Surrogate-model predictions

formula, symmetry, system, theory, remark, result
β-Si₃N₄, -, beryllium on the silicon site adjacent to a vacant nitrogen site (BeSi–VN), ML-estimated HSE06, -, binding energy of the complex for Be_Si⁰ + Va_N⁺ ⇌ (Be_Si–Va_N)⁺ (isolated defects minus complex) 3.72 eV
zinc-blende GaP, F-43m, Te on P's site next to interstitial Fe, ML-HSE06, -, binding energy of the complex for Fermi energy at the conduction band edge (isolated defects minus complex) 0.06 eV
monoclinic ZrO2, P21/c, B on Zr's site next to N on O's site, ML-HSE06, shallow levels aren't counted, ε(2−/2+) − E_v 2.55 eV
orthorhombic Si₂N₂O, -, "migration of the selenium interstitial, q=+1", surrogate HSE06, -, migration barrier 0.8 eV
4H-SiC, P6₃mc, nitrogen on the carbon site adjacent to antimony on the silicon site (NC–SbSi), ML-predicted HSE06, shallow levels aren't counted, ε(0/+) − E_v 2.18 eV
diamond-cubic Ge, -, lithium in an interstitial position adjacent to sodium in an interstitial position (Liᵢ–Naᵢ), ML-predicted HSE06, -, binding energy of the complex for Fermi energy at mid-gap (isolated defects minus complex) -0.2 eV
cubic Sc2O3, Ia-3, C on Sc's site next to N on O's site, ML-predicted HSE06, shallow levels aren't counted, ε(2−/0) − E_v 4.44 eV
wurtzite GaN, P63mc, F on N's site next to Sr on Ga's site, ML-estimated HSE06, -, binding energy of the complex for neutral defects (isolated defects minus complex) 3.52 eV
alpha-quartz SiO2, P3221, Re on Si's site next to interstitial Na, ML-HSE06, -, binding energy of the complex for neutral defects (isolated defects minus complex) 2.84 eV
wurtzite AlN, P6₃mc, arsenic on the nitrogen site adjacent to a vacant aluminum site (AsN–VAl), ML-estimated HSE06, shallow levels aren't counted, ε(−/0) − E_v 2.66 eV
wurtzite ZnO, P63mc, interstitial H next to interstitial Li, ML-predicted HSE06, shallow levels aren't counted, ε(0/2+) − E_v 2.52 eV
beta-Ga₂O₃, C2/m, magnesium on the gallium site adjacent to tantalum on the gallium site (MgGa–TaGa), ML-predicted HSE06, -, binding energy of the complex for Mg_Ga⁻ + Ta_Ga⁺ ⇌ (Mg_Ga–Ta_Ga)⁰ (isolated defects minus complex) 0.51 eV
diamond (C), -, iron in an interstitial position adjacent to hydrogen in an interstitial position (Feᵢ–Hᵢ), surrogate HSE06, -, binding energy of the complex for Fermi energy at the conduction band edge (isolated defects minus complex) 1.06 eV
m-HfO₂, -, yttrium on the hafnium site adjacent to chromium in an interstitial position (Y_Hf–Crᵢ), ML-predicted HSE06, -, binding energy of the complex for Y_Hf⁻ + Crᵢ²⁻ ⇌ (Y_Hf–Crᵢ)³⁻ (isolated defects minus complex) -0.2 eV
Y2O3, Ia-3, "Se migration by the vacancy mechanism, bixbyite, on O's site, paired with a vacancy of O, charge 0", estimated r2SCAN, -, migration barrier 2.9 eV
MgO, Fm-3m, nitrogen on the oxygen site adjacent to strontium on the magnesium site (NO–SrMg), estimated HSE06, -, binding energy of the complex for neutral defects (isolated defects minus complex) 0.17 eV
cubic BAs, F-43m, Ag on B's site next to Mg on B's site, ML-predicted HSE06, shallow levels aren't counted, E_c − ε(0/+) 1.78 eV
zinc-blende CdTe, F-43m, silicon on the cadmium site adjacent to tin on the cadmium site (SiCd–SnCd), ML-estimated HSE06, shallow levels aren't counted, ε(2+/4+) − E_v 0.32 eV
ZnGaInO₄, P2/m, "calcium on the gallium site adjacent to hafnium on the zinc site (CaGa–HfZn), ordered alloy", surrogate HSE06, -, binding energy of the complex for Fermi energy at the conduction band edge (isolated defects minus complex) 0.79 eV
fluorite CaF₂, -, magnesium on the calcium site adjacent to interstitial fluorine (Mg_Ca–Fᵢ), surrogate HSE06, shallow levels aren't counted, ε(0/+) − E_v 1.08 eV
diamond cubic Si, -, substitutional palladium atom adjacent to chlorine in an interstitial position (Pd_Si–Clᵢ), ML-estimated HSE06, shallow levels aren't counted, ε(−/0) − E_v 0.98 eV
HfSiO4, I41/amd, Sc on Hf's site next to interstitial Hf, ML-HSE06, shallow levels aren't counted, ε(3−/2−) − E_v 6.81 eV
rhombohedral AlLaO₃, -, magnesium on the aluminum site adjacent to fluorine in an interstitial position (Mg_Al–Fᵢ), ML-HSE06, shallow levels aren't counted, E_c − ε(0/+) 4.98 eV
hexagonal BN, -, lanthanum on the boron site adjacent to lithium on the boron site (LaB–LiB), surrogate HSE06, -, binding energy of the complex for La_B⁰ + Li_B²⁻ ⇌ (La_B–Li_B)²⁻ (isolated defects minus complex) 0.99 eV
AlAs, F-43m, "Li migration by the vacancy mechanism, zinc-blende, on Al's site, paired with a vacancy of Al, charge -5", surrogate r2SCAN, -, migration barrier 1.66 eV
SiGe, F-43m, "Pd migration by the interstitial mechanism, ordered zinc-blende, charge +2", ML-HSE06, -, migration barrier 0.63 eV
ZrHfO₄, Pc, "silver on the zirconium site adjacent to lithium in an interstitial position (Ag_Zr–Liᵢ), ordered alloy", estimated HSE06, -, binding energy of the complex for neutral defects (isolated defects minus complex) 5.19 eV
2H-WSe₂, -, carbon on the tungsten site adjacent to rhenium on the tungsten site (CW–ReW), ML-estimated HSE06, -, binding energy of the complex for C_W²⁻ + Re_W⁺ ⇌ (C_W–Re_W)⁻ (isolated defects minus complex) 0.85 eV
zinc-blende GaAs, -, "vacancy-assisted diffusion of substitutional chlorine on arsenic sites, q=-1", ML-r2SCAN, -, migration barrier 2.8 eV
cuprite (Cu₂O), -, sodium on the copper site adjacent to beryllium in an interstitial position (Na_Cu–Beᵢ), ML-predicted HSE06, -, binding energy of the complex for Na_Cu⁰ + Beᵢ⁺ ⇌ (Na_Cu–Beᵢ)⁺ (isolated defects minus complex) 0.11 eV
alpha-Al2O3, R-3c, La on Al's site next to P on Al's site, ML-HSE06, -, binding energy of the complex for La_Al⁰ + P_Al²⁺ ⇌ (La_Al–P_Al)²⁺ (isolated defects minus complex) 0.49 eV
zinc-blende InP, F-43m, Al on In's site next to interstitial N, ML-estimated HSE06, shallow levels aren't counted, ε(0/+) − E_v 0.55 eV